Surrogate-model predictions for real and hypothetical materials (not calculations).

[ML-DFT-HSE06] orthorhombic CaMg4Hg3Te8 (space group Imm2, no. 44): estimated band gap = 1.8 eV
[ML-DFT-HSE06] orthorhombic HfPO4 (space group I212121, no. 24): estimated band gap = 5.4 eV